A fitted model's guesses for materials that may not exist (not first-principles results)

ML-DFT (r2SCAN) predicts that LuTa3TeSeO13 [Pc] has a C11 of 173 GPa. ML-r2SCAN+rVV10 predicts that BaRhAl [P4/nmm] has a C11 of 88 GPa.